Approximate values: calculated results with some random noise added.

The table lists the approximate r²SCAN (Ansatz, unrelaxed, spin orbit: False) segregation energy from the bulk for an amorphous Hf0.50Si0.50 contact on Si (sample 4) with B in place of the Si atom at site 1 in the film (adjacent to 3 Hf and 3 Si) as about -1.03 eV.
Note on the Al dopant occupying Si site 3 in plane 2 of an amorphous Ti0.50Si0.50 contact to Si (1 Ti and 4 Si nearest neighbors, sample 7): segregation energy from the bulk with approximate HSE06 + spin-orbit coupling is -1.6 eV.
For the P-for-Si substitution at plane 5, site 1 (4-fold coordinated by Si) in a-Ti0.50Si0.50-on-Si contact sample 3, we find the approximate r²SCAN (VASP, relaxed, k points: 4) segregation energy from the bulk to be about 0.01 eV.
Checked the approximate r²SCAN (VASP, relaxed, k points: 6) segregation energy from the bulk for the P-for-Si substitution at plane 5, site 1 (4-fold coordinated by Si) in a-Ti0.50Si0.50-on-Si contact sample 17 and got about -0.46 eV.
When the B dopant occupying Si site 1 in plane 1 of an amorphous Ti0.50Si0.50 contact to Si (1 Ti and 4 Si nearest neighbors, sample 23) is treated with approximate r²SCAN (VASP, relaxed), the segregation energy from the bulk is about -0.39 eV.
The approximate HSE06 + spin-orbit coupling number for the segregation energy from the bulk of the Ga dopant occupying the Ge position surrounded by 7 Ti and 2 Si within amorphous Ti0.62(Si,Ge)0.38 in contact with Si0.5Ge0.5 (site 6 of sample 4) is about -0.3 eV.
Estimated segregation energy from the bulk for Si-site Sb at the junction of amorphous Ti0.50(Si,Ge)0.50 with Si0.5Ge0.5 (wide sample no. 3, plane 5, site no. 1, local environment: 3 Ge, 1 Si) (approximate HSE06 + spin-orbit coupling): -0.98 eV.
Here the segregation energy from the bulk for the carbon impurity in a cavity of the amorphous Ti0.33Si0.67 overlayer at its contact with the silicon substrate (site 2, neighbouring 1 Ti and 2 Si, sample 2) is given by approximate r²SCAN (VASP, relaxed) as -0.96 eV.
